# Surrogate-model predictions for possibly hypothetical materials (not simulated directly)

Calculations on the Zr-terminated CaZrO3(010) (orthorhombic perovskite structure)–Li(110) interface with ML-r2SCAN+rVV10 (remark: this method failed a lab check) yield a work of separation of 1.27 J m⁻².

Calculations on the Ga2O3(11−20) (corundum structure)–Na(110) interface with ML-r2SCAN+rVV10 (remark: this method failed a lab check) yield a work of separation of 1.33 J m⁻².

Calculations on the HfSiO4(101) (zircon structure)–Ru(0001) interface with ML-r2SCAN+rVV10 (remark: this method failed a lab check) yield a work of separation of 1.39 J m⁻².

With ML-r2SCAN+rVV10, we obtain for the Ta2C(01−11) (anti-CdI2 structure)–NiAl(110) interface (remark: this method failed a lab check) a work of separation of 3.32 J m⁻².

With ML-r2SCAN+rVV10, we obtain for the HfO2(001) (tetragonal zirconia structure)–Pd(001) interface (remark: this method failed a lab check) a work of separation of 1.31 J m⁻².

Calculations on the C-terminated Ti3AlC(001) (antiperovskite structure)–Ba(110) interface with ML-r2SCAN+rVV10 (remark: this method failed a lab check) yield a work of separation of 1.58 J m⁻².

Calculations on the PtSi(011) (MnP structure)–Sb(0001) interface with ML-r2SCAN+rVV10 (remark: this method failed a lab check) yield a work of separation of 0.92 J m⁻².

Calculations on the MoC(10−11) (tungsten carbide structure)–Pb(111) interface with ML-r2SCAN+rVV10 (remark: this method failed a lab check) yield a work of separation of 1.82 J m⁻².

With ML-r2SCAN+rVV10, we obtain for the Ta-terminated Ta2B(001) (CuAl2 structure)–La(111) interface (remark: this method failed a lab check) a work of separation of 2.83 J m⁻².

With ML-r2SCAN+rVV10, we obtain for the Ca-terminated CaSnO3(010) (orthorhombic perovskite structure)–V(110) interface (remark: this method failed a lab check) a work of separation of 1.86 J m⁻².

Calculations on Sr(111) on Mo-ended Mo2B(001) (CuAl2 structure) with ML-r2SCAN+rVV10 (remark: this method failed a lab check) yield a work of separation of 2.05 J m⁻².

With ML-r2SCAN+rVV10, we obtain for the TiSi2(010) (C54 structure)–Pd(111) interface (remark: this method failed a lab check) a work of separation of 4.34 J m⁻².